Machine-learning estimates (not calculations)

ML-r²SCAN predicts that La2SF4 [R-3m] has a static relative permittivity of 16.5.